Predictions of a model fitted to DFT for materials that may not exist (not simulated directly).

ML-GW (G0W0 from r2SCAN) predicts that Li2AlBS4 in I-4 has an estimated E<sub>gap</sub> of 4.9 eV.
ML-HSE06 predicts that trigonal Ga<sub>6</sub>Al<sub>29</sub>As<sub>36</sub>H<sub>3</sub> in P3m1 has an estimated E<sub>gap</sub> of 1.7 eV.
ML-HSE06 gives triclinic CoSn<sub>3</sub>Ge<sub>8</sub>S<sub>12</sub> in P1 an estimated E<sub>gap</sub> of 1.2 eV.
ML-HSE06 predicts that triclinic CsTlZnB<sub>2</sub>O<sub>5</sub> in P1 has an estimated E<sub>gap</sub> of 4.7 eV.
ML-HSE06 gives CsNa3ZnSi11As in P1 an estimated E<sub>gap</sub> of 0.2 eV.
ML-HSE06 gives tetragonal Ta<sub>6</sub>Fe<sub>3</sub>Ag<sub>2</sub>Te<sub>20</sub> in P4/mmm an estimated E<sub>gap</sub> of 0.0 eV.
ML-HSE06 predicts that rhombohedral NaZnSnPS in R3m has an estimated E<sub>gap</sub> of 1.6 eV.
ML-HSE06 gives trigonal Bi<sub>4</sub>TeSe<sub>7</sub> in P-3m1 an estimated E<sub>gap</sub> of 0.6 eV.
ML-HSE06 gives trigonal CdTiSO<sub>6</sub> in P312 an estimated E<sub>gap</sub> of 3.6 eV.
ML-DD-r2SCANH predicts that Mg3Bi7SO13 in Pbcn has an estimated E<sub>gap</sub> of 2.0 eV.
ML-GW (G0W0 from r2SCAN) predicts that monoclinic Ac<sub>3</sub>ScS<sub>6</sub> in C2/m has an estimated E<sub>gap</sub> of 3.4 eV.
ML-HSE06 predicts that triclinic C<sub>9</sub>H<sub>8</sub>N<sub>2</sub>O in P-1 has an estimated E<sub>gap</sub> of 3.5 eV.
ML-G0W0 with spin-orbit coupling gives orthorhombic Na<sub>4</sub>BIr<sub>3</sub>Se<sub>8</sub> in Cmce an estimated E<sub>gap</sub> of 1.8 eV.
ML-HSE06 gives monoclinic C<sub>6</sub>H<sub>8</sub>O<sub>2</sub>N<sub>3</sub>Cl in P2<sub>1</sub>/c an estimated E<sub>gap</sub> of 3.9 eV.
ML-HSE06 predicts that LaZnSbO in P4/nmm has an estimated E<sub>gap</sub> of 0.5 eV.
ML-HSE06 gives orthorhombic BeIrSbSe<sub>2</sub> in Pca2<sub>1</sub> an estimated E<sub>gap</sub> of 2.0 eV.
ML-HSE06 predicts that orthorhombic Na<sub>2</sub>CuF<sub>4</sub> in Cmce has an estimated E<sub>gap</sub> of 4.8 eV.
ML-DD-r2SCANH with spin-orbit coupling predicts that monoclinic Rb<sub>4</sub>AsCl<sub>3</sub> in P2<sub>1</sub> has an estimated E<sub>gap</sub> of 2.5 eV.
ML-HSE06 gives triclinic Ra<sub>6</sub>Li<sub>9</sub>Mg<sub>4</sub>Te<sub>4</sub>As<sub>8</sub>P<sub>3</sub> in P-1 an estimated E<sub>gap</sub> of 1.0 eV.
ML-HSE06 predicts that SrBe2CdF8 in P1 has an estimated E<sub>gap</sub> of 7.6 eV.
ML-HSE06 gives orthorhombic CuScSn<sub>2</sub>O<sub>5</sub> in Cmc2<sub>1</sub> an estimated E<sub>gap</sub> of 1.4 eV.
ML-HSE06 gives monoclinic Bi(SO<sub>3</sub>)F in P2<sub>1</sub>/m an estimated E<sub>gap</sub> of 4.7 eV.
ML-HSE06 gives monoclinic Ge<sub>4</sub>SnS<sub>6</sub> in Cc an estimated E<sub>gap</sub> of 2.0 eV.
ML-HSE06 predicts that monoclinic Na<sub>3</sub>MnCr<sub>2</sub>O<sub>6</sub> in C2/m has an estimated E<sub>gap</sub> of 3.0 eV.
ML-HSE06 predicts that hexagonal Li<sub>6</sub>LaY<sub>3</sub>Pu<sub>2</sub>Te<sub>12</sub> in P6<sub>3</sub> has an estimated E<sub>gap</sub> of 1.7 eV.
ML-HSE06 gives orthorhombic Rb<sub>2</sub>SbH<sub>5</sub> in Cmcm an estimated E<sub>gap</sub> of 2.6 eV.
ML-HSE06 gives monoclinic Sr<sub>7</sub>Fe<sub>8</sub>HgO<sub>16</sub> in C2/m an estimated E<sub>gap</sub> of 1.7 eV.
ML-HSE06 predicts that orthorhombic Tl<sub>6</sub>MnBr<sub>10</sub> in Pccn has an estimated E<sub>gap</sub> of 1.8 eV.
ML-HSE06 predicts that orthorhombic K<sub>2</sub>B<sub>2</sub>Se<sub>5</sub> in Pnma has an estimated E<sub>gap</sub> of 2.9 eV.
ML-HSE06 gives hexagonal ZrW<sub>17</sub>Se<sub>36</sub> in P-6m2 an estimated E<sub>gap</sub> of 0.2 eV.
ML-HSE06 predicts that tetragonal BiCu<sub>3</sub>S<sub>4</sub> in I-42m has an estimated E<sub>gap</sub> of 0.0 eV.
ML-HSE06 predicts that hexagonal Sc<sub>3</sub>N<sub>2</sub>S in P6<sub>3</sub>/mmc has an estimated E<sub>gap</sub> of 0.0 eV.